Machine-learning estimates for real and hypothetical materials (not simulated directly).

polar orthorhombic ZrO2, interstitial Zr (Zr_i) by ML-r²SCAN with HSE06 band edges (remark: further charges may be stable) => charge-state transition level (+/0) referenced to the VBM 3.98 eV
P63/mmc PtSb(10-10) on R-3c Al2O3(0001) by ML-r²SCAN+rVV10 with HSE06 band edges (remark: this method failed a lab check) => electron Schottky barrier 5.23 eV
interface between Bi(0001) and paratellurite-type TeO2(101) by ML-r²SCAN+rVV10 with HSE06 band edges => electron Schottky barrier 1.50 eV
amorphous Sb23Ge9Al4S64 by an ML model of a learned potential => mass density ρm 3.39 g/cm3
RbTmO2(0001)/BiOBr(001) heterojunction by ML-r²SCAN+rVV10 with HSE06 band edges (remark: 4f levels left out) => ΔEv (film relative to the substrate) 2.64 eV
Sm2YAu3Sb4 (space group No. 122), substitutional Mg on the Sb site (Mg_Sb), growth conditions most conducive to defect formation by ML-r²SCAN+rVV10 with HSE06 band edges (remark: further charges may be stable) => formation energy with the Fermi level at midgap 2.04 eV
SnCu24Ni7 (space group No. 225), (1 1 1) surface by ML-r2SCAN meta-GGA => γ_surf 1.62 J/m2
KAu4I3Br2 (space group No. 20) by ML-HSEsol (remark: without LO-TO splitting) => top zone-centre optical mode 239 cm⁻¹
Pnma Ba3GeO(010) on Pa-3 FeS2(100) by ML-r²SCAN+rVV10 with HSE06 band edges => ΔEv (film relative to the substrate) 1.81 eV
Ni2PdS4 (space group No. 87) by ML-r²SCAN+rVV10 => shear modulus μ 30.7 GPa
Ba3MgSi2O8 (space group P-3m1) by ML-r2SCAN meta-GGA => low-frequency dielectric constant 16.7
Ba3SiO5(112) covered by InAs(110), coincidence cell 2 by ML-r²SCAN+rVV10 (remark: this method failed a lab check) => work of separation W_sep 0.58 J/m2
Na3SbSe2S2 (space group C2), (100) surface, from the bulk band edges by ML-HSE06 hybrid DFT => ionization potential (IP) 6.18 eV
GaP0.375Sb0.625/In0.4375Ga0.5625As0.5625P0.4375 on GaP(001) by ML-HSE06 with spin–orbit coupling (remark: this method failed a lab check) => ΔEc (second layer relative to the first layer) 0.06 eV
HfCrIn2Te5 (space group No. 164) by ML-HSE06 hybrid DFT => predicted band gap Eg 0.00 eV
Au(111) on Ti2N(111) (anti-rutile structure) by ML-r²SCAN+rVV10 (remark: this method failed a lab check) => work of separation W_sep 2.73 J/m2
HfSiO4(110) covered by TaN(10-11) [P-62m] by ML-r²SCAN+rVV10 (remark: this method failed a lab check) => work of separation W_sep 1.64 J/m2
Sr5Ge5B2 (space group No. 162) by ML-r2SCAN meta-GGA => shear modulus μ 31.4 GPa
Ni3NbO6 (space group No. 60), (1 0 0) surface by ML-RPBE => RPBE adsorption energy of OH 0.71 eV
Y2(CO3)3 (space group No. 199), Ru interstitial (Ru_i), growth conditions most conducive to defect formation by ML-r²SCAN with HSE06 band edges (remark: further charges may be stable) => formation energy with the Fermi level at midgap 4.28 eV
MgFe4B2Sn (space group I4/mcm), (112) surface by ML-r2SCAN meta-GGA => adsorption energy E_ads of F at the r2SCAN level -1.65 eV
amorphous La63Si20Y17 oxide by ML-r2SCAN meta-GGA (remark: a learned potential made the glass) => predicted E_gap (incl. tail states) 4.14 eV
Sr2HfZrO6 (space group Fm-3m) by ML-r2SCAN meta-GGA (remark: without LO-TO splitting) => top zone-centre optical mode 846 cm⁻¹
a-SiO2/BeO_x/a-HfO2 (10.9×10¹⁴ Be atoms/cm² in the interlayer) by ML-r2SCAN meta-GGA (remark: a learned potential made the glass; this method failed a lab check; the HfO2 is largely crystalline) => ΔVth 0.054 V
RbBO2 (space group No. 4) by ML-HSE06, on the structure from r²SCAN => optical dielectric constant ε∞ calculated with HSE06 2.30
A15 W(110) covered by Cs(110) by ML-r²SCAN+rVV10 (remark: this method failed a lab check) => work of separation W_sep 1.14 J/m2
ScAuSn(100)/ZnGeO3(0001) heterojunction by ML-r²SCAN+rVV10 with HSE06 band edges => ΔEv (film relative to the substrate) 4.30 eV
LiMgPS4 (space group No. 82) by ML-HSEsol => ε_inf 3.88
GdIn3S6 (space group No. 11), (1 0 0) surface by ML-r2SCAN meta-GGA => γ_surf 0.43 J/m2
LaCu2 on Si(001) by ML-r2SCAN meta-GGA => interface energy per unit area -0.51 J/m2
Cu6Sn5 (space group C2/c), (001) surface by ML-r2SCAN meta-GGA => γ_surf 0.86 J/m2
AlScWO6 (space group No. 102) by ML-r²SCAN+U => CBM effective mass 1.86 m₀